Machine-learning estimates, not calculations

With ML-predicted r²SCAN+rVV10, we obtain for an InSbS3(001) [Pnma]/GeSe(100) [Pnma] junction a work of separation per unit area of 0.28 J/m^2.

With ML-predicted r²SCAN+rVV10, we obtain for a Li(110) [Im-3m]/W(110) [Pm-3n] junction a work of separation per unit area of 2.4 J/m^2.

With ML-predicted r²SCAN+rVV10, we obtain for a ZrNi3(10-10) [P6_3/mmc]/LaP(100) [Fm-3m] junction (remark: this method failed a lab check: work of separation) a work of separation per unit area of 2.53 J/m^2.

With ML-predicted r²SCAN+rVV10, we obtain for a Ti(10-10) [P6_3/mmc]/SiSe2(100) [Ibam] junction (remark: this method failed a lab check: work of separation) a work of separation per unit area of 2.49 J/m^2.

With ML-predicted r²SCAN+rVV10, we obtain for a PtAl(111) [P2_13]/Na(111) [Im-3m] junction a work of separation per unit area of 1.71 J/m^2.

Calculations on a CaAg(010) [Cmcm]/HfGeO4(001) [I4_1/a] junction with ML-predicted r²SCAN+rVV10 (remark: this method failed a lab check: work of separation) yield a work of separation per unit area of 1.9 J/m^2.

Calculations on a Ni3N(11-21) [P6_322]/NaCl(100) [Fm-3m] junction with ML-predicted r²SCAN+rVV10 (remark: this method failed a lab check: work of separation) yield a work of separation per unit area of 0.51 J/m^2.

Calculations on Pn-3m Ag2O(110) on P63mc GaN(10-10) with ML-predicted r²SCAN+rVV10 yield a work of separation per unit area of 1.76 J/m^2.

With ML-predicted r²SCAN+rVV10, we obtain for a ZrNi3(10-10) [P6_3/mmc]/SiO2(101) [I-42d] junction (remark: this method failed a lab check: work of separation) a work of separation per unit area of 2.58 J/m^2.

Calculations on a Ba2MgWO6(100) [Fm-3m]/PrScO3(101) [Pnma] junction with ML-predicted r²SCAN+rVV10 yield a work of separation per unit area of 2.38 J/m^2.

With ML-predicted r²SCAN+rVV10, we obtain for a Co(100) [Fm-3m]/TaB(010) [Cmcm] junction a work of separation per unit area of 5.06 J/m^2.

With ML-predicted r²SCAN+rVV10, we obtain for a RbI(100) [Fm-3m]/ZnSnAs2(100) [I-42d] junction a work of separation per unit area of 0.18 J/m^2.

Calculations on Ca(001)/HfO2(101) (tetragonal zirconia type) with ML-predicted r²SCAN+rVV10 (remark: this method failed a lab check: a work of adhesion's change between two substrates) yield an interface separation energy of 1.24 J/m^2.

Calculations on Im-3m W(110) on P4/mmm MnPt(001) with ML-predicted r²SCAN+rVV10 yield a work of separation per unit area of 4.7 J/m^2.

With ML-predicted r²SCAN+rVV10, we obtain for a RuP2(001) [Pnnm]/CaNb2O6(100) [Pbcn] junction a work of separation per unit area of 1.09 J/m^2.

With ML-predicted r²SCAN+rVV10, we obtain for a VB2(10-12) [P6/mmm]/NbN(10-10) [P-6m2] junction a work of separation per unit area of 3.7 J/m^2.